ML estimates for known or invented materials.

[ML-r2SCAN+rVV10] CdGa4P4S (R3m), neutral S vacancy, S-rich: formation energy = 2.59 eV
[ML-HSE06] amorphous Ga₂₀Sb₉Te₇₁ (remark: a learned potential made the glass): predicted gap without tail states = 1.30 eV